Properties predicted by machine learning (not first-principles results)

We ran ML-r²SCAN+U on Lu2 O5 P1 (Pna2₁, #33) and found that its hole mass is 5.2 m_e. When NbAs₂(201̄)/ZnGa₂O₄(111) is calculated with ML-r²SCAN+rVV10 (remark: this method failed a lab check), the work of separation is 1.64 J/m². We ran ML-r²SCAN on Cd6 Nd2 O9 (P3̄1m, #162) and found that its formation energy is -1.89 eV per atom. When a neutral Rh vacancy in CaRh2Ge (Pnma) (Rh-rich) is calculated with ML-r²SCAN, the formation energy is 1.17 eV.